LaGa₂/CdZnTe₂(001) by ML-r2SCAN -> interface energy -0.39 J m⁻²
YAg/GaP(001) by ML-r2SCAN -> interface energy -1.39 J m⁻²
NiGe/AlN(0001̄) by ML-r2SCAN -> interface energy 2.15 J m⁻²
ZrSi/β-Ga₂O₃(2̄01) by ML-r2SCAN -> interface energy -2.28 J m⁻²